Machine-learning estimates for known or invented materials (not simulated directly):

Compound  Space group  Case  Method  Remark  Result
cubic HfTa4NbN5  I-43m  -  ML-DFT (r2SCAN)  -  shear elastic modulus 170 GPa
trigonal Cs3KMg2F9  P-3m1  -  ML-DFT (r2SCAN)  -  predicted electronic band gap 0.0 eV
monoclinic C9H14N4O3(10-1) surface  Pc  from the bulk band edges  ML-r2SCAN+rVV10  -  ionisation energy 5.5 eV
Si6Ge2Ir3Ru  P-3c1  (10-14) surface  ML-DFT (r2SCAN)  -  vacuum work function 4.8 eV
hexagonal Ca3(GaO3)Sb  P6_3/mmc  -  ML-DFT (r2SCAN)  -  κL (avg., isotopically pure, 300 K, r2SCAN-BTE) 3.1 W m⁻¹ K⁻¹
orthorhombic SbIrS4  Pmn2_1  at 300 K  ML-r2SCAN+rVV10  -  phonon thermal conductivity of the isotopically pure crystal 17 W m⁻¹ K⁻¹
trigonal Mg8Ni3O12(2-1-14) surface  P3_112  from the bulk band edges  ML-hybrid DFT (HSE06)  -  ionisation energy 5.5 eV
amorphous Se83Si17 oxide  -  -  ML-DFT (r2SCAN)  a learned potential made the glass  dielectric constant κ (static) 8
amorphous W53Sn24Ge23 oxide  -  -  ML-r2SCAN+rVV10  a learned potential made the glass  modulus of elasticity 47 GPa
monoclinic FeGeF7  P2/m  -  ML-r2SCAN+U  without LO-TO splitting  highest Γ-point phonon frequency 724 1/cm
trigonal Ti2NbO6  P-31m  -  ML-DFT (r2SCAN)  -  plasma frequency 2.5 eV
SrPdIn2  Cm  -  ML-r2SCAN+rVV10  -  plasma frequency 4.2 eV
Pm-3m YZn(110) on R3c Ag3AsSe3(11-20)  -  -  ML-r2SCAN+rVV10 with HSE06 band edges  this method failed a lab check  n-SBH 0.8 eV
non-crystalline Zn26.1Ge16O58  -  -  ML-r2SCAN+rVV10  a learned potential made the glass  modulus of elasticity 81 GPa
Mn impurity in Cu at T = 800 K  -  -  ML-DFT (r2SCAN)  -  ΔG_seg (bulk → GB) -0.2 eV
cubic VMoTc2(331) surface  Fm-3m  -  ML-DFT (r2SCAN)  -  surface energy γ 3.1 J m-2
rhombohedral TlIn2Si16BiSb2  R3m  -  ML-r2SCAN+rVV10  -  shear elastic modulus 36 GPa
amorphous SiO2/HfO2 with an oxide layer of 75% Gd and 25% Pm  -  -  ML-DFT (r2SCAN)  a learned potential made the glass; this method failed a lab check; the HfO2 is largely crystalline  ΔVth -0.48 V
YThCo3  Cmcm  -  ML-DFT (r2SCAN)  -  compression modulus 89 GPa
tetragonal InGaSb2  P-4m2  Sb_i defect, in the growth that favours it most  ML-r2SCAN+rVV10 with HSE06 band edges  further charges may be stable  defect formation energy at mid-gap 2.6 eV
orthorhombic Ca2BaAs2  Cmc2_1  -  ML-hybrid DFT (HSE06)  -  high-frequency dielectric constant 7.0
Hf3Ni12Zn  P4/mmm  -  ML-DFT (r2SCAN)  -  formation enthalpy -0.4 eV per atom
Ni(111) on LaPO4(010) (monazite structure)  -  -  ML-r2SCAN+rVV10  this method failed a lab check  interfacial work of separation 0.7 J m-2
non-crystalline Y13.4Si7.6Ta6.9Hf6.5O65.6  -  -  ML-r2SCAN+rVV10  a learned potential made the glass  mass per unit volume 6.1 g/cm^3
non-crystalline CNTeH (atomic ratio C:N:Te:H = 42:4:46:8, 2.615 g/cc)  -  -  ML-r2SCAN+rVV10  a learned potential made the glass  modulus of elasticity 74 GPa
Mg6Ta3InGa2O18  P21  -  ML-DFT (r2SCAN)  -  effective mass of electrons 1.2 mₑ
amorphous Se26Ga12Te62  -  -  ML-hybrid DFT (HSE06)  a learned potential made the glass  predicted bandgap without tail states 1.3 eV
LiMg6Ga8Fe7Sn9O40  P1  -  ML-DFT (r2SCAN)  -  electronic part of the relative permittivity at the r²SCAN level 4.9
Sc3SiMg2  P-3m1  -  ML-r2SCAN+rVV10  -  shear elastic modulus 38 GPa
Ca0.5Sr0.5HfO3–AgNbO3 heterointerface grown on SrTiO3(001)  -  -  an ML model of a dielectric-dependent hybrid with spin–orbit coupling  this method failed a lab check  conduction band lineup (second layer measured from the first layer) -3.1 eV
ZrNi3 on GaSb(001)  -  -  ML-DFT (r2SCAN)  -  specific interface energy γi 0.8 J m-2
Cr(110)/SrO(001) interface  -  -  ML-r2SCAN+rVV10 with HSE06 band edges  -  n-SBH 1.6 eV